Estimates for ideal, clean interfaces

Q: What does estimated r2SCAN+rVV10 give for Pm-3m VRh3(100) on Fm-3m ThP(100)?
A: The work of separation is 3.27 J/m².

Task: estimate the estimated r2SCAN+rVV10 result for the orthorhombic SrCaGe(001)/tetragonal SnO₂(100) interface.
Answer: work of separation 1.91 J/m²